Approximate values: calculated results with some random noise added.

If you need the impurity energy difference (AlN bulk minus GaN bulk) for S in place of N at the interface of AlN on GaN(0001) (2.85×10¹⁴ per cm²), approximate HSE06 gives about 0.60 eV.
In this work, the complex binding energy (neutral pair from neutral constituents, positive = bound) for a vacant Se site adjacent to an In dopant on a Zn site (VSe–InZn) in zincblende ZnSe at the approximate HSE06 level is 0.84 eV.
In this work, the complex binding energy (neutral pair from neutral constituents, positive = bound) for substitutional S adjacent to substitutional C (SGe–CGe) in diamond-cubic Ge (Fd-3m) at the approximate HSE06 level is about 0.27 eV.
Note that the approximate r2SCAN highest saddle-point energy for solute jumps for Sc migration by the vacancy mechanism in InP (F-43m, zinc-blende, on In's site, paired with a vacancy of In, charge -3) is about 1.00 eV.
If you need the Schottky barrier height for holes for ScSi on Si(001), with segregated Sn (remark: this method failed its lab check), approximate r2SCAN with HSE06 band edges gives about 1.12 eV.
For Pd migration by the vacancy mechanism in TiN (Fm-3m, rock-salt, on Ti's site, paired with a vacancy of Ti), the highest saddle-point energy for solute jumps at the approximate r2SCAN level of theory is 0.11 eV.
